Estimated by a model fitted to DFT

estimated r²SCAN predicts that S-vacancy-assisted migration of S-site N in zinc-blende ZnS (q = +1) has a migration barrier of 1.92 eV.
surrogate HSE gives diffusion of interstitial Mo in corundum alumina (q = +1) a migration barrier of 2.89 eV.
ML-estimated r²SCAN gives O-vacancy-assisted migration of O-site F in wurtzite beryllium oxide (q = +3) a migration barrier of 1.84 eV.
ML-r²SCAN gives diffusion of interstitial Br in gallium antimonide (GaSb) (q = -1) a migration barrier of 0.99 eV.
surrogate HSE gives Si-vacancy-assisted migration of Si-site Co in 3C-silicon carbide (q = 0) a migration barrier of 4.63 eV.
ML-estimated r²SCAN gives Hf migration by the vacancy mechanism in GaP (F-43m) (zinc-blende, on Ga's site, paired with a vacancy of Ga, charge -2) a migration barrier of 2.08 eV.
surrogate r²SCAN predicts that diffusion of interstitial Mo in tetragonal zirconia (q = +2) has a migration barrier of 2.2 eV.
ML-predicted r²SCAN gives Lu migration by the vacancy mechanism in NiSi (Pnma) (orthorhombic, on Ni's site, paired with a vacancy of Ni) a migration barrier of 2.44 eV.
estimated r²SCAN gives As-vacancy-assisted migration of As-site C in gallium arsenide (GaAs) (q = -1) a migration barrier of 2.5 eV.
ML-HSE gives N migration by the vacancy mechanism in AlAs (F-43m) (zinc-blende, on As's site, paired with a vacancy of As, charge +3) a migration barrier of 2.37 eV.
ML-HSE predicts that Ga-vacancy-assisted migration of Ga-site Cu in gallium nitride (GaN) (q = -4) has a migration barrier of 2.13 eV.
estimated r²SCAN predicts that diffusion of interstitial W in cuprite cuprous oxide (q = +3) has a migration barrier of 1.1 eV.
ML-predicted HSE predicts that B-vacancy-assisted migration of B-site Na in zinc-blende boron arsenide (q = +1) has a migration barrier of 3.56 eV.
estimated HSE gives Ge migration by the interstitial mechanism in ZnSe (F-43m) (zinc-blende, charge 0) a migration barrier of 0.67 eV.
ML-estimated r²SCAN gives Br migration by the vacancy mechanism in SnO (P4/nmm) (tetragonal, on O's site, paired with a vacancy of O, charge +3) a migration barrier of 1.88 eV.
ML-estimated r²SCAN gives diffusion of interstitial Pd in rhombohedral lithium tantalate (q = 0) a migration barrier of 0.77 eV.